Machine-learning estimates, not calculations

| Crystal | Space group | Case | Method | Remark | Result |
|---|---|---|---|---|---|
| beta-Ga₂O₃ | C2/m | Si-Mo pair (Si_Ga–Mo_Ga) | ML-estimated HSE06 | shallow levels aren't counted | (2+/+) defect level above the top of the valence band 2.81 eV |
| HfZrO₄ | Pc | vacancy-Sr pair (Vac_Zr–Sr_Zr), an ordered alloy | ML-predicted HSE06 | - | complex binding energy (Sr_Zr⁰ + Vac_Zr⁰ ⇌ (Sr_Zr–Vac_Zr)⁰, > 0 is attractive) 1.73 eV |
| wurtzite GaN | P6₃mc | Ta-Si pair (Ta_Ga–Si_Ga) | surrogate HSE06 | - | complex binding energy (Si_Ga⁺ + Ta_Ga⁰ ⇌ (Si_Ga–Ta_Ga)⁺, > 0 is attractive) 0.12 eV |
| rock-salt MgO | - | N-K pair (Nᵢ–Kᵢ) | ML-predicted HSE06 | - | complex binding energy (neutral defects, > 0 is attractive) 4.15 eV |
| LaAlO3 | R-3c | In migration by the interstitial mechanism, rhombohedral, charge +3 | ML-r²SCAN | - | migration barrier 1.28 eV |
| rutile GeO₂ | P4₂/mnm | N-Ba pair (N_O–Ba_Ge) | ML-estimated HSE06 | - | complex binding energy (Ba_Ge⁺ + N_O²⁺ ⇌ (Ba_Ge–N_O)³⁺, > 0 is attractive) 3.63 eV |
| 4H-SiC | - | vacancy-assisted diffusion of substitutional Cr on Si sites, q=-1 | surrogate r²SCAN | - | migration barrier 4.01 eV |
| wurtzite BeO | - | Mo-C pair (Mo_Be–C_Be) | ML-predicted HSE06 | - | complex binding energy (C_Be²⁻ + Mo_Be⁻ ⇌ (C_Be–Mo_Be)³⁻, > 0 is attractive) 2.68 eV |